# Output of a DFT surrogate for real and hypothetical materials (not first-principles results)

[ML-DFT-r2SCAN] SrLaMg6Al18Ir4 in C2/m, #12 (remark: probably metallic, and in good metals electrons carry most of the heat): minimum lattice thermal conductivity = 1.04 W/(m K)
[ML-DFT-r2SCAN] Hf3Ru3SiSb2 in P-62m, #189 (remark: probably metallic, and in good metals electrons carry most of the heat): minimum lattice thermal conductivity = 0.84 W/(m K)
[ML-DFT-r2SCAN] Y2CuRuSi2 in P-4m2, #115 (remark: probably metallic, and in good metals electrons carry most of the heat): minimum lattice thermal conductivity = 0.95 W/(m K)
[ML-DFT-r2SCAN] Ba2Pt5Si2 in P4/mmm, #123 (remark: probably metallic, and in good metals electrons carry most of the heat): minimum lattice thermal conductivity = 0.467 W/(m K)
[ML-r²SCAN+U] NiHfAsO6 in P42nm, #102: minimum lattice thermal conductivity = 1.50 W/(m K)
[ML-DFT-r2SCAN] YAuCuGe2 in I-4m2 (remark: probably metallic, and in good metals electrons carry most of the heat): minimum lattice thermal conductivity = 0.701 W/(m K)
[ML-r²SCAN+rVV10] La4IrNiTe2 in P2/m (remark: probably metallic, and in good metals electrons carry most of the heat): minimum lattice thermal conductivity = 0.424 W/(m K)
[ML-DFT-r2SCAN] YLa2InO6 in P21/c, #14: minimum lattice thermal conductivity = 1.14 W/(m K)
[ML-DFT-r2SCAN] PrB2 in P6/mmm (remark: probably metallic, and in good metals electrons carry most of the heat): minimum lattice thermal conductivity = 1.44 W/(m K)
[ML-DFT-r2SCAN] YCu2BiO4 in P-3m1: minimum lattice thermal conductivity = 0.768 W/(m K)
[ML-DFT-r2SCAN] Zr2CuAgSb2 in I41/amd, #141 (remark: probably metallic, and in good metals electrons carry most of the heat): minimum lattice thermal conductivity = 0.660 W/(m K)
[ML-DFT-r2SCAN] CuZr5S10 in P1 (remark: probably metallic, and in good metals electrons carry most of the heat): minimum lattice thermal conductivity = 0.702 W/(m K)
[ML-DFT-r2SCAN] CaSc4Rh5 in P4/mmm, #123 (remark: probably metallic, and in good metals electrons carry most of the heat): minimum lattice thermal conductivity = 0.90 W/(m K)
[ML-DFT-r2SCAN] Ba3ScB9O18 in P63/m: minimum lattice thermal conductivity = 1.20 W/(m K)
[ML-DFT-r2SCAN] Co5Ag2 in C2/m, #12 (remark: probably metallic, and in good metals electrons carry most of the heat): minimum lattice thermal conductivity = 0.98 W/(m K)
[ML-DFT-r2SCAN] Mg3Rh2Cu3 in Pmmm, #47 (remark: probably metallic, and in good metals electrons carry most of the heat): minimum lattice thermal conductivity = 1.00 W/(m K)